Predictions of a model fitted to DFT for real and hypothetical materials (not simulated directly):

RaAc2ZrGe4O14 (C2, no. 5) by ML-r²SCAN -> electronic dielectric constant 3.47
K3LiPu2O9 (P-3m1, no. 164) by ML-r²SCAN -> predicted bandgap energy 1.46 eV
Ti2AlC contact to germanium(001) by ML-r2SCAN with HSE06 band edges (remark: this method failed a lab check) -> n-type Schottky barrier height 0.43 eV
Sr3AuGe (P21/m, no. 11) by ML-r²SCAN -> intraband plasma frequency 1.89 eV
Cr2Pt3N (P63/mmc, no. 194), (10-10)-oriented surface by ML-RPBE -> O adsorption energy (RPBE) -0.17 eV
amorphous Mo44Cu56 by ML-r²SCAN (remark: a learned potential made the glass) -> volumetric mass density 9.48 g/cm³
CoVGa2As2 (Ibam, no. 72) by ML-r²SCAN -> intraband plasma frequency 1.71 eV
PbBe4S5 (I-4m2), (001) surface, from the bulk band edges by ML-HSE -> ionization potential 4.36 eV
InZr7N8 (Fm-3m, no. 225), (100)-oriented surface by ML-r²SCAN -> adsorption energy E_ads of O at the r2SCAN level -0.99 eV
Sc4Ti3O12 (Pc, no. 7), Ti on the Sc site (Ti_{Sc}) by ML-r2SCAN with HSE06 band edges (remark: further charges may be stable) -> trap level Et − Ev (0/-1) 4.39 eV
Sc32RhTe31 (Cm, no. 8) by ML-r²SCAN -> enthalpy of formation -1.31 eV atom⁻¹
rhombohedral KErS2(0001) covered by α-Al(111), coincidence cell 4 by ML-r2SCAN+rVV10 with HSE06 band edges (remark: this method failed a lab check; 4f levels left out) -> n-type Schottky barrier height 2.95 eV
gold(001) coating on Si-terminated FeSi-structured cobalt monosilicide (111) by ML-r2SCAN+rVV10 (remark: this method failed a lab check) -> work of separation 2.67 J m-2
P in Mo at 500 K by ML-r²SCAN -> free energy change per solute atom on segregation from the bulk to grain boundaries -1.83 eV
CaLaThB3N6 (P-1, no. 2) by ML-r2SCAN+rVV10 -> modulus of rigidity 62 GPa
La3GaTe2 (Immm), (010) surface by ML-r²SCAN -> surface energy 0.55 J m-2
Mg3Hf2TiN6 (C2/m, no. 12), (111)-oriented surface, from the bulk band edges by ML-r²SCAN -> ionization potential 4.21 eV
AlGaAs2 channel with an Al0.7Si0.3O1.65 dielectric by ML-r2SCAN with hybrid band edges (remark: a learned potential made the glass; this method failed a lab check) -> conduction-band offset ΔEc (Al0.7Si0.3O1.65 relative to AlGaAs2) 1.85 eV
amorphous SiO2/HfO2 with a mixed-oxide dipole layer (50% Ac, 50% Rb) by ML-r²SCAN (remark: a learned potential made the glass; this method failed a lab check; the HfO2 is largely crystalline) -> change in threshold voltage -1.340 V
CaHgGeCl3F3 (P21/c, no. 14) by ML-r2SCAN+rVV10 -> mh* 1.45 m_0
Cr3Sb (Ia-3, no. 206), (111)-oriented surface by ML-r²SCAN -> E_vac − EF 4.00 eV
FeNiP4 (P2/m, no. 10) by ML-r²SCAN -> intraband plasma frequency 2.74 eV
Y(OH)2Br (P21/m), O migration by the vacancy mechanism, charge: -2, path: the easiest by ML-HSE06 on a learned potential's paths -> migration energy barrier 0.61 eV
Tl7Cd9AsBr22 (Pnma) by ML-r2SCAN and r2SCAN+rVV10 -> electronic dielectric constant 4.84
C17H20N2 (P21, no. 4), (102)-oriented surface by ML-r²SCAN -> surface energy 0.04 J m-2
copper(111) coating on monazite-structured lanthanum phosphate (010) by ML-r2SCAN+rVV10 (remark: this method failed a lab check) -> work of separation 0.58 J m-2
melt-quenched amorphous In0.21Ni0.2B0.1Te0.49 by ML-r2SCAN+rVV10 (remark: a learned potential made the glass) -> formation energy per atom -0.20 eV atom⁻¹
arsenene monolayer supported on dicalcium nitride by ML-r2SCAN+rVV10 with HSE06 band edges (remark: this method failed a lab check) -> n-type Schottky barrier height 0.56 eV
Tl2Fe(CP)4 (P21/c) by ML-r²SCAN -> mh* 3.03 m_0
CaRh6Si4 (P-6m2, no. 187) by ML-r²SCAN -> compression modulus 209 GPa
trigonal zirconium disulfide (0001) on a monoclinic hafnium tritelluride (001) substrate by ML-r2SCAN+rVV10 (remark: this method failed a lab check) -> work of separation 0.27 J m-2
tin disulfide monolayer supported on nickel(111) by ML-r2SCAN+rVV10 with HSE06 band edges (remark: this method failed a lab check) -> n-type Schottky barrier height 0.33 eV